Estimates for ideal, clean interfaces

GdGaO3(001) (Pnma) on top of YNiSb(110) (F-43m) was studied in estimated r2SCAN+rVV10, where its work of separation equals 1.38 J/m².

Within estimated r2SCAN+rVV10, CuI(0001)B (P63mc) on top of GaSb(111)A (F-43m) is found to have a work of separation of 0.89 J/m².

SnO2(100) (P42/mnm) on top of Ca2Si(001) (Pnma) was studied in estimated r2SCAN+rVV10, where its work of separation equals 2.23 J/m².

Within estimated r2SCAN+rVV10, Amm2 KNbO3(010) on Fm-3m SrF2(110) is found to have a work of separation of 0.87 J/m².

Cmcm YGe(001) on P-31m SrSb2O6(10-12) was studied in estimated r2SCAN+rVV10 (remark: this method failed a lab check: work of separation), where its work of separation equals 2.22 J/m².

Within estimated r2SCAN+rVV10, R-3m RbTbS2(0001) on C2/m BiSe2(10-1) is found to have a work of separation of 0.47 J/m².

NbB2(10-11) (P6/mmm) on top of Mg2Si(111) (Fm-3m) was studied in estimated r2SCAN+rVV10 (remark: this method failed a lab check: work of separation), where its work of separation equals 1.31 J/m².

P6/mmm NbAu2(10-10) on C2/m ZnV2O6(001) was studied in estimated r2SCAN+rVV10 (remark: this method failed a lab check: work of separation), where its work of separation equals 2.84 J/m².